Machine-learning estimates for possibly hypothetical materials (not first-principles results).

When Ni at the Ga position (Ni$_\text{Ga}$) in Ga$_7$BN$_8$ in Cm is calculated with ML-HSE06 hybrid DFT (remark: further charges may be stable), the transition level ε(-/0) measured from the VBM is 1.48 eV.
When amorphous Ga$_7$Ge$_{39}$Si$_7$Se$_{47}$ (at.%) is calculated with ML-HSE06 hybrid DFT (remark: a learned potential made the glass), the predicted energy gap excluding band tails is 1.86 eV.
When Rb$_3$BeH$_5$ (100) in I4/mcm (from the bulk band edges) is calculated with ML-r2SCAN meta-GGA, the valence band maximum below the vacuum level is 3.44 eV.
We ran ML-r2SCAN+rVV10 with HSE06 band edges on interstitial S in Mg2GeS4 in Pnma (remark: further charges may be stable) and found that its transition level ε(0/+) measured from the VBM is 0.81 eV.
When CoGeO$_4$ in P$\bar{4}$2$_1$m is calculated with ML-r2SCAN meta-GGA, the predicted bandgap energy is 0.07 eV.
When Al$_2$As$_2$TeSe (001) in P2$_1$ is calculated with ML-r2SCAN+rVV10, the valence band maximum below the vacuum level is 5.42 eV.
When BeZn$_2$GeP$_2$S$_2$ in P$\bar{4}$m2 is calculated with ML-r2SCAN, quasi-harmonic to first order, the r2SCAN-calculated average linear thermal expansivity at T = 300 K is 6.6 10⁻⁶/K.
When CoPdPtPb (10$\bar{1}$1) in P$\bar{6}$m2 is calculated with ML-r2SCAN meta-GGA, the work function Φ is 4.34 eV.